Provenance: each value below was estimated by a machine-learned model emulating the named method, and none was calculated or measured. Some random noise has been added.

Modelling an interstitial Cr atom bound to a vacancy decorated with two Ga on adjacent substitutional sites in silicon with ML-estimated HSE06, one finds that the neutral-interstitial binding energy is 2.32 eV.
For the Ta_i defect directly beside a single Ag atom replacing Ge in SiGe, ordered as zinc blende (the real alloy is random), the association energy (energy released on pairing, with all species neutral) expected from ML-estimated HSE06 is 2.0 eV.
The ML-estimated HSE06 prediction for the neutral binding energy (referenced to the two isolated neutral defects, positive if pairing is favoured) of the first-neighbour pair formed by Zn substituting for Si and Ca on the Si sublattice in Si is about 2.0 eV.
Our ML-estimated r2SCAN+rVV10 estimate of the relaxed work of separation (impurity left on the energetically preferred surface) for the CuPd(110)/LaAlO3(10-14) (rhombohedral perovskite structure) junction incorporating 2/3 ML of H (remark: this method failed a lab check: a work of adhesion's change between two substrates) is 1.20 J/m2.
Here the interstitial trapping energy for germanium containing a single Cu interstitial attached to a vacant site bordered by one Bi in substitutional positions (remark: all defects neutral) is given by ML-estimated HSE06 as about 2.9 eV.
Q: What is the ML-estimated r2SCAN+rVV10 relaxed adhesion energy (work per area to split the interface, minimized over which surface keeps the impurity) for bixbyite-type In2O3(110) covered first with a sheet density of 1.1e15 Mg atoms per cm² and then with Au(001) (remark: this method failed a lab check: a work of adhesion's change between two substrates)? A: 2.41 J/m².
In ML-estimated r2SCAN+rVV10, the relaxed separation work associated with an interface holding P at a dose of 1.1e15 cm^-2 between Sn(100) and rock salt-type VN(001) (remark: this method has passed no lab check, and failed one on pairs that react) is 0.79 J/m2.
At the ML-estimated HSE06 level, the pairwise binding energy for substitutional Cd on the Ga site directly beside the As-on-N substitution in GaN (remark: all defects neutral) is 0.5 eV.
According to ML-estimated r2SCAN, the best-site segregation energy for the Ni interstitial at the interface of Au on SiGe(001) (remark: an idealized interface) equals -1.1 eV.
In the ML-estimated HSE06 description of Bi on the Se sublattice with N on the Se sublattice as its nearest neighbour in monolayer WSe2, the neutral-pair binding energy (positive when the pair is more stable than its separate neutral parts) is about 1.07 eV.
The ML-estimated HSE06 value of the neutral-state binding energy for the nearest-neighbour pair of S on the Si sublattice and the O interstitial in SiGe, ordered as zinc blende (the real alloy is random) is about 1.0 eV.
At the ML-estimated HSE06 level, the pair binding strength (energy by which the neutral pair lies below its separate neutral constituents) for Ag at an interstitial site and a single Li interstitial in adjacent positions in the Si (Fd-3m) lattice is 0.6 eV.
The predicted bulk-to-interface segregation energy for one Ga atom in place of a host Si atom where amorphous B0.9Hf0.1O1.55 meets Si(001) (remark: an idealized interface; a learned potential made the glass), using ML-estimated r2SCAN, is 0.80 eV.
